Neural-network predictions for known or invented materials (not first-principles results)

Au6Ba2IrPt (Fm-3m, No. 225), Ba vacancy diffusion, path: the easiest
functional: ML-r2SCAN on a learned potential's paths
migration barrier: 1.83 eV

Bi2OTe2 (P4/nmm, No. 129), Bi vacancy diffusion, ion charge: 3, path: the easiest
functional: ML-r2SCAN+rVV10 on a learned potential's paths
migration barrier: 0.92 eV

BaO9Si4 (P-6c2, No. 188), Ba_i diffusion, ion charge: 2, path: the easiest
functional: ML-r2SCAN on a learned potential's paths
migration barrier: 3.58 eV

Ba2S6Se (P-1, No. 2), Ba_i diffusion, ion charge: 2, path: the easiest
functional: ML-r2SCAN on a learned potential's paths
migration barrier: 0.67 eV

Cu8Hf3 (Pnma, No. 62), Hf_i diffusion, path: the easiest
functional: ML-r2SCAN on a learned potential's paths
migration barrier: 0.93 eV

MoZr5 (P6322, No. 182), Zr vacancy diffusion, path: the easiest
functional: ML-r2SCAN on a learned potential's paths
migration barrier: 0.56 eV

Ga13Sb8P5 (I-4), Sb migration by the vacancy mechanism, charge: 2, path: the easiest
functional: ML-r2SCAN+rVV10 on a learned potential's paths
migration barrier: 1.75 eV

AgAuO2 (R-3m, No. 166), Ag vacancy diffusion, ion charge: 1, path: the easiest
functional: ML-HSE06 on a learned potential's paths
migration barrier: 0.46 eV

CaTl2O4 (Pnma), O migration by the vacancy mechanism, charge: -2, path: the easiest
functional: ML-r2SCAN on a learned potential's paths
migration barrier: 0.46 eV

SrBiO(BO3) (C2/m), Sr migration by the vacancy mechanism, charge: 2, path: the easiest
functional: ML-r2SCAN on a learned potential's paths
migration barrier: 2.06 eV

C10Cu2In2Zr (Cmcm, No. 63), In_i diffusion, path: the easiest
functional: ML-r2SCAN on a learned potential's paths
migration barrier: 0.67 eV

AlN2Ti (P4/mmm, No. 123), N vacancy diffusion, path: the easiest
functional: ML-r2SCAN on a learned potential's paths
migration barrier: 2.77 eV

CuY (Pm-3m, No. 221), Cu_i diffusion, path: the easiest
functional: ML-r2SCAN on a learned potential's paths
migration barrier: 0.25 eV

Al3CuO6 (R-3, No. 148), O vacancy diffusion, ion charge: -2, path: the easiest
functional: ML-HSE06 on a learned potential's paths
migration barrier: 1.38 eV

ScSnTi (P4/nmm, No. 129), Sn_i diffusion, path: the easiest
functional: ML-r2SCAN on a learned potential's paths
migration barrier: 0.74 eV

S2W (R3m, No. 160), S_i diffusion, path: the easiest
functional: ML-HSE06 on a learned potential's paths
migration barrier: 0.12 eV